Estimated by a model fitted to DFT

4H-SiC, Sc_C-V_C pair carrying total charge +1 by ML-predicted r2SCAN => hopping barrier for long-range diffusion 5.93 eV
zinc-blende InP (F-43m), Ga on P's site next to interstitial Na by ML-HSE06 => binding energy of the pair in charge state +1 0.28 eV
diamond cubic Si (Fd-3m), Ge on Si's site next to interstitial Cl by ML-predicted HSE06 => pair binding energy (Ge_Si(0) + Cl_i(+1) → Ge_Si–Cl_i(+1)) -0.05 eV
zinc-blende SiGe (F-43m), nearest-neighbour configuration of Ca substituting for Ge and C substituting for Si, an ordered alloy by ML-estimated HSE06 => binding energy (Fermi level at mid-gap) 0.93 eV
quartz-type GeO2, Sr atom occupying a Ge site beside substitutional C on the O sublattice by ML-predicted HSE06 => binding energy of the +1 complex 4.99 eV
monoclinic HfO2 (P21/c), Nb_Hf-Zr_Hf pair by ML-predicted HSE06 (remark: shallow levels aren't counted) => energy of the +1/0 transition above the valence band top 3.75 eV
hexagonal GaN, Co_i defect directly beside Si occupying one N site by ML-estimated HSE06 => binding energy (positive if they attract) (Si_N(+1) + Co_i(+2) → Si_N–Co_i(+3)) 0.61 eV
Y3Al5O12 (Ia-3d), C_O with a neighbouring V_O [-2], garnet by ML-predicted r2SCAN => migration barrier 3.6 eV
wurtzite AlN (P63mc), Zr atom occupying an Al site paired with a Na interstitial by ML-HSE06 (remark: shallow levels aren't counted) => (0/-1) level measured from the valence band maximum 5.33 eV
monoclinic ZrO2 (P21/c), lanthanum substituting for zirconium next to manganese in place of one zirconium atom by estimated HSE06 (remark: shallow levels aren't counted) => thermodynamic charge transition level (+3/+2) from the valence band 0.07 eV
quartz (SiO2) (P3221), substitutional C on the Si sublattice paired with a N_i interstitial by ML-estimated HSE06 => binding energy (positive if they attract) (Fermi level at the conduction band's bottom) 0.89 eV
HfZrO4 (Pc), 1NN complex of the As_O substitutional defect with the Ga_Hf substitutional defect, an ordered alloy by ML-HSE06 (remark: shallow levels aren't counted) => 0/-2 level, VBM-referenced 2.84 eV
zinc-blende AlAs (F-43m), Na on Al's site next to interstitial vanadium (V, which isn't a vacancy) by ML-estimated HSE06 => complex binding energy for E$_{F}$ at midgap (isolated defects minus complex) 1.58 eV
2H-WSe2, single Sc atom replacing W directly beside substitutional N on the Se site by surrogate HSE06 => binding energy (positive if they attract) (N_Se(0) + Sc_W(0) → N_Se–Sc_W(0)) 0.67 eV
rutile titania, pair made of a vanadium interstitial and a Nb dopant on a Ti site by ML-predicted HSE06 hybrid DFT (remark: shallow levels aren't counted) => transition level above valence band (+1/0) 3.06 eV
hafnon, HfSiO4, one Sr atom in place of a host Hf atom as a nearest neighbour of a single Ga atom replacing Si by surrogate HSE06 (remark: shallow levels aren't counted) => ε(-1/-2) measured down from the conduction band edge 5.74 eV